According to ML-HSE06 on a learned potential's paths, migration of the Ga vacancy in orthorhombic Ga₅Sc₃N₈ (space group Cmc2₁) (ion charge: 3, path: the easiest) has an activation energy for migration of 1.7 eV.
At the ML-r2SCAN on a learned potential's paths level, migration of the Pd vacancy in tetragonal Ba₂SrSb₃Pd₂Au (space group P4̄m2) (path: the easiest) shows an activation energy for migration of 1.2 eV.
According to ML-r2SCAN on a learned potential's paths, Ag migration by the vacancy mechanism in ZrAg3Si (space group P21/m) (path: the easiest) has an activation energy for migration of 0.3 eV.
According to ML-HSE06 on a learned potential's paths, Ba migration by the vacancy mechanism in BaGeO3 (space group C2/c) (charge: 2, path: the easiest) has an activation energy for migration of 1.2 eV.
At the ML-r2SCAN on a learned potential's paths level, migration of the O vacancy in rhombohedral ZrBaO₃ (space group R3m) (ion charge: -2, path: the easiest) shows an activation energy for migration of 0.6 eV.
At the ML-HSE06 on a learned potential's paths level, migration of the Ga vacancy in orthorhombic ScGaO₃ (space group Pnma) (ion charge: 3, path: the easiest) shows an activation energy for migration of 1.8 eV.
At the ML-r2SCAN on a learned potential's paths level, migration of the Y vacancy in monoclinic Y₂Ge₂O₇ (space group P2₁/c) (ion charge: 3, path: the easiest) shows an activation energy for migration of 1.7 eV.
At the ML-r2SCAN on a learned potential's paths level, B migration by the interstitial mechanism in LaCo12B6 (space group R-3m) (path: the easiest) shows an activation energy for migration of 1.6 eV.
At the ML-r2SCAN+rVV10 on a learned potential's paths level, migration of the Ba vacancy in orthorhombic Ba₃GeAs₄ (space group Pnma) (ion charge: 3, path: the easiest) shows an activation energy for migration of 1.0 eV.
At the ML-r2SCAN on a learned potential's paths level, Hf migration by the vacancy mechanism in Hf3Ti (space group Imm2) (path: the easiest) shows an activation energy for migration of 0.8 eV.
At the ML-r2SCAN+rVV10 on a learned potential's paths level, migration of the Si vacancy in monoclinic Cu₂SiTe₃ (space group Cc) (ion charge: 2, path: the easiest) shows an activation energy for migration of 1.0 eV.
According to ML-r2SCAN on a learned potential's paths, migration of the Sr vacancy in orthorhombic SrGeOS₂ (space group P2₁2₁2₁) (ion charge: 2, path: the easiest) has an activation energy for migration of 0.9 eV.
According to ML-HSE06 on a learned potential's paths, migration of the O vacancy in cubic Si₂O₃Cl₂ (space group I2₁3) (ion charge: -2, path: the easiest) has an activation energy for migration of 0.7 eV.
According to ML-r2SCAN on a learned potential's paths, Ca migration by the vacancy mechanism in CaAl2O4 (space group P21/m) (charge: 2, path: the easiest) has an activation energy for migration of 1.4 eV.
At the ML-HSE06 on a learned potential's paths level, Cl migration by the vacancy mechanism in Eu4OCl6 (space group P63mc) (charge: -1, path: the easiest) shows an activation energy for migration of 0.5 eV.
At the ML-r2SCAN on a learned potential's paths level, migration of the Fe vacancy in monoclinic Ru₂Fe₂Sr₈O₁₃ (space group C2/m) (ion charge: 2, path: the easiest) shows an activation energy for migration of 2.1 eV.
At the ML-r2SCAN+rVV10 on a learned potential's paths level, Se migration by the interstitial mechanism in LuSe2 (space group Pnnm) (path: the easiest) shows an activation energy for migration of 0.3 eV.
According to ML-HSE06 on a learned potential's paths, migration of the Ni vacancy in tetragonal Lu₂NiO₄ (space group I4₁md) (ion charge: 2, path: the easiest) has an activation energy for migration of 2.3 eV.
According to ML-HSE06 on a learned potential's paths, Asᵢ migration in triclinic Sn₂Zn₂As₃P (space group P1) (ion charge: 3, path: the easiest) has an activation energy for migration of 0.6 eV.
At the ML-r2SCAN on a learned potential's paths level, migration of the Ba vacancy in orthorhombic TiBaO₃ (space group P2₁2₁2₁) (ion charge: 2, path: the easiest) shows an activation energy for migration of 1.4 eV.
According to ML-r2SCAN on a learned potential's paths, Siᵢ migration in tetragonal CoSiGe (space group P4/nmm) (path: the easiest) has an activation energy for migration of 1.0 eV.
At the ML-r2SCAN on a learned potential's paths level, Irᵢ migration in cubic InZrIr₂ (space group Fm3̄m) (path: the easiest) shows an activation energy for migration of 0.6 eV.
According to ML-HSE06 on a learned potential's paths, migration of the Ac vacancy in tetragonal VAcO₄ (space group I4₁/amd) (ion charge: 3, path: the easiest) has an activation energy for migration of 2.0 eV.
At the ML-r2SCAN on a learned potential's paths level, migration of the N vacancy in monoclinic MnSc₅N₅ (space group C2/m) (path: the easiest) shows an activation energy for migration of 3.3 eV.
According to ML-r2SCAN+rVV10 on a learned potential's paths, Fᵢ migration in tetragonal Ca₅As₃F (space group I4/mcm) (ion charge: -1, path: the easiest) has an activation energy for migration of 0.6 eV.
At the ML-r2SCAN on a learned potential's paths level, Si migration by the vacancy mechanism in Zr3Os3BeSi2 (space group P-62m) (path: the easiest) shows an activation energy for migration of 2.8 eV.
At the ML-r2SCAN on a learned potential's paths level, migration of the O vacancy in orthorhombic YGaO₃ (space group Ibca) (ion charge: -2, path: the easiest) shows an activation energy for migration of 0.8 eV.
At the ML-r2SCAN on a learned potential's paths level, Oᵢ migration in hexagonal Zr₃Y₅O (space group P6₃/mcm) (path: the easiest) shows an activation energy for migration of 1.4 eV.
At the ML-r2SCAN on a learned potential's paths level, Mg migration by the interstitial mechanism in Mg5NbN5 (space group Pbcm) (charge: 2, path: the easiest) shows an activation energy for migration of 0.7 eV.
At the ML-HSE06 on a learned potential's paths level, migration of the N vacancy in orthorhombic LiP₄N₇ (space group Pmn2₁) (ion charge: -3, path: the easiest) shows an activation energy for migration of 1.7 eV.
At the ML-HSE06 on a learned potential's paths level, Ca migration by the interstitial mechanism in Ca5Nb4O15 (space group P-3c1) (charge: 2, path: the easiest) shows an activation energy for migration of 0.6 eV.